{"formula": "a-Si23.3Y11Al8O23.1N34.6", "xc": "ML-r2SCAN+rVV10", "remark": "a learned potential made the glass", "tensile modulus [GPa]": 157}
{"formula": "amorphous Hf75B25 oxynitride with 48% N", "xc": "ML-r2SCAN+rVV10", "remark": "a learned potential made the glass", "tensile modulus [GPa]": 150}
{"formula": "a-Hf-Sc-Y-O (cation ratio Hf:Sc:Y = 90:7:3)", "xc": "ML-r2SCAN+rVV10", "remark": "a learned potential made the glass", "tensile modulus [GPa]": 150}
{"formula": "a-C-H-Nb-W (34 at.% H, 10 at.% Nb and 5 at.% W, balance C, 2.253 g/cm3)", "xc": "ML-r2SCAN+rVV10", "remark": "a learned potential made the glass", "tensile modulus [GPa]": 213}
{"formula": "Ni-Nb-W metallic glass (19 at.% Nb and 9 at.% W, balance Ni)", "xc": "ML-DFT-r2SCAN", "remark": "a learned potential made the glass; the modulus is about 15% above a fully relaxed glass's", "tensile modulus [GPa]": 144}
{"formula": "a-Zn-Ta-Zr-O (cation ratio Zn:Ta:Zr = 51:45:4)", "xc": "ML-r2SCAN+rVV10", "remark": "a learned potential made the glass", "tensile modulus [GPa]": 94}
{"formula": "a-Si-Y-Al-O (cation ratio Si:Y:Al = 60:33:7)", "xc": "ML-r2SCAN+rVV10", "remark": "a learned potential made the glass", "tensile modulus [GPa]": 85}
{"formula": "a-Mg-N (48 at.% N, balance Mg, 2.151 g/cm3)", "xc": "ML-r2SCAN+rVV10", "remark": "a learned potential made the glass", "tensile modulus [GPa]": 122}
{"formula": "Zr-B-C metallic glass (18 at.% B and 4 at.% C, balance Zr)", "xc": "ML-DFT-r2SCAN", "remark": "a learned potential made the glass; the modulus is about 15% above a fully relaxed glass's", "tensile modulus [GPa]": 88}
{"formula": "amorphous Mg51Sr43B6 oxide", "xc": "ML-r2SCAN+rVV10", "remark": "a learned potential made the glass", "tensile modulus [GPa]": 75}
{"formula": "amorphous Hf88Ca12 oxide", "xc": "ML-r2SCAN+rVV10", "remark": "a learned potential made the glass", "tensile modulus [GPa]": 139}
{"formula": "a-B-Fe-Co (36 at.% Fe and 23 at.% Co, balance B)", "xc": "ML-DFT-r2SCAN", "remark": "a learned potential made the glass; the modulus is about 15% above a fully relaxed glass's", "tensile modulus [GPa]": 225}
{"formula": "a-Te-Al-Ti-O (cation ratio Te:Al:Ti = 61:32:7)", "xc": "ML-r2SCAN+rVV10", "remark": "a learned potential made the glass", "tensile modulus [GPa]": 58}
{"formula": "a-S-Se-Si (33 at.% Se and 28 at.% Si, balance S)", "xc": "ML-r2SCAN+rVV10", "remark": "a learned potential made the glass", "tensile modulus [GPa]": 11.5}
{"formula": "a-SiB0.789N0.842 (2.682 g/cm3)", "xc": "ML-r2SCAN+rVV10", "remark": "a learned potential made the glass", "tensile modulus [GPa]": 199}
{"formula": "a-Mo-N-Si (29 at.% N and 17 at.% Si, balance Mo)", "xc": "ML-DFT-r2SCAN", "remark": "a learned potential made the glass; the modulus is about 15% above a fully relaxed glass's", "tensile modulus [GPa]": 206}
{"formula": "amorphous Sb30Ge18Te52", "xc": "ML-r2SCAN+rVV10", "remark": "a learned potential made the glass", "tensile modulus [GPa]": 23.4}
{"formula": "amorphous Ga9In82Te9", "xc": "ML-r2SCAN+rVV10", "remark": "a learned potential made the glass", "tensile modulus [GPa]": 38.9}
{"formula": "a-Al-Si-O (cation ratio Al:Si = 96:4)", "xc": "ML-r2SCAN+rVV10", "remark": "a learned potential made the glass", "tensile modulus [GPa]": 160}
{"formula": "a-Te-Sb-Ge (24 at.% Sb and 9 at.% Ge, balance Te)", "xc": "ML-r2SCAN+rVV10", "remark": "a learned potential made the glass", "tensile modulus [GPa]": 21.1}
{"formula": "a-Zr-Ti-Ta-O (cation ratio Zr:Ti:Ta = 61:35:4)", "xc": "ML-r2SCAN+rVV10", "remark": "a learned potential made the glass", "tensile modulus [GPa]": 133}
{"formula": "Co-Ga-Fe metallic glass (21 at.% Ga and 13 at.% Fe, balance Co)", "xc": "ML-DFT-r2SCAN", "remark": "a learned potential made the glass; the modulus is about 15% above a fully relaxed glass's", "tensile modulus [GPa]": 140}
{"formula": "amorphous Zn88P12 oxide", "xc": "ML-r2SCAN+rVV10", "remark": "a learned potential made the glass", "tensile modulus [GPa]": 83}
{"formula": "a-Si24.6Al11.1O61.1N3.2", "xc": "ML-r2SCAN+rVV10", "remark": "a learned potential made the glass", "tensile modulus [GPa]": 87}
{"formula": "a-Hf-Al-La-O (cation ratio Hf:Al:La = 81:11:8)", "xc": "ML-r2SCAN+rVV10", "remark": "a learned potential made the glass", "tensile modulus [GPa]": 142}
{"formula": "a-B-As (33 at.% As, balance B)", "xc": "ML-r2SCAN+rVV10", "remark": "a learned potential made the glass", "tensile modulus [GPa]": 126}
{"formula": "a-B-Y-Sr-O (cation ratio B:Y:Sr = 57:35:8)", "xc": "ML-r2SCAN+rVV10", "remark": "a learned potential made the glass", "tensile modulus [GPa]": 78}
{"formula": "a-As-S-Si-B (39 at.% S, 10 at.% Si and 6 at.% B, balance As)", "xc": "ML-r2SCAN+rVV10", "remark": "a learned potential made the glass", "tensile modulus [GPa]": 19.2}
{"formula": "amorphous B86Ni9Si5", "xc": "ML-DFT-r2SCAN", "remark": "a learned potential made the glass; the modulus is about 15% above a fully relaxed glass's", "tensile modulus [GPa]": 215}
{"formula": "amorphous Si10S66Te24", "xc": "ML-r2SCAN+rVV10", "remark": "a learned potential made the glass", "tensile modulus [GPa]": 13.5}
{"formula": "a-Se-Ni-Ge (17 at.% Ni and 5 at.% Ge, balance Se)", "xc": "ML-r2SCAN+rVV10", "remark": "a learned potential made the glass", "tensile modulus [GPa]": 17.3}
{"formula": "a-Si-Se-Ge (32 at.% Se and 19 at.% Ge, balance Si)", "xc": "ML-r2SCAN+rVV10", "remark": "a learned potential made the glass", "tensile modulus [GPa]": 59}